Machine-learning estimates, not calculations

{"compound": "h-BN", "system": "1NN complex of the Sn-on-B substitution with the Mg-on-B substitution", "method": "ML-HSE06", "binding energy (positive if they attract) (Mg_B(-1) + Sn_B(+1) → Mg_B–Sn_B(0)) [eV]": 1.39}
{"compound": "2H-WS2", "space_group": "P63/mmc", "system": "Ba on W's site next to Sn on W's site", "method": "ML-HSE06", "neutral binding energy [eV]": 0.93}
{"compound": "α-GaN", "system": "nearest-neighbour pair of a single Lu atom replacing Ga and Al occupying one Ga site", "method": "estimated HSE06", "defect-pair binding energy for Al_Ga(0) + Lu_Ga(0) → Al_Ga–Lu_Ga(0) [eV]": 0.02}
{"compound": "alpha-Al2O3", "system": "complex of C in place of one O atom and an O_i interstitial", "method": "estimated HSE06", "binding energy, neutral complex from neutral partners [eV]": 3.3}
{"compound": "diamond cubic Si", "space_group": "Fd-3m", "system": "Al_Si-Na_i complex", "method": "ML-predicted HSE06", "binding energy (positive if they attract) (Al_Si(-1) + Na_i(+1) → Al_Si–Na_i(0)) [eV]": 0.57}
{"compound": "cubic O3Y2", "system": "vanadium in an interstitial position paired with K in an interstitial position", "method": "ML-estimated HSE06", "binding energy (positive if they attract) (K_i(0) + vanadium_i(-1) → K_i–vanadium_i(-1)) [eV]": 0.67}
{"compound": "cubic GaAs", "system": "substitutional Si on the Ga site and substitutional Te on the As site side by side", "method": "ML-predicted HSE06", "pair binding energy (Si_Ga(+1) + Te_As(+1) + 2 e⁻ → Si_Ga–Te_As(0)) [eV]": -0.25}
{"compound": "anatase (TiO2)", "system": "single Si atom replacing Ti in the first coordination shell of the Li_Ti substitutional defect", "method": "surrogate HSE06", "binding energy (positive if they attract) (Fermi level at the host's own trapped hole's level) [eV]": 0.53}
{"compound": "Hf0.5Zr0.5O2 in hafnia's polar orthorhombic form, with Hf and Zr in alternate (001) planes", "system": "one Li atom in place of a host Zr atom directly beside interstitial Cu", "method": "surrogate HSE06", "Fermi-level-dependent binding energy at mid-gap [eV]": 1.9}
{"compound": "rutile GeO2", "system": "Sn_Ge substitutional defect in the first coordination shell of the Al_Ge substitutional defect", "method": "ML-estimated HSE06", "neutral-state association energy [eV]": 0.05}
{"compound": "monoclinic ZrO2", "space_group": "P21/c", "system": "F_O-Te_O complex", "method": "surrogate HSE06", "binding energy associated with F_O(+1) + Te_O(+2) → F_O–Te_O(+3) [eV]": 0.05}
{"compound": "monoclinic HfO2", "system": "Ta at a site normally held by Hf with Li at an interstitial site as its nearest neighbour", "method": "ML-HSE06", "defect-pair binding energy for Ta_Hf(0) + Li_i(+1) → Ta_Hf–Li_i(+1) [eV]": 0.18}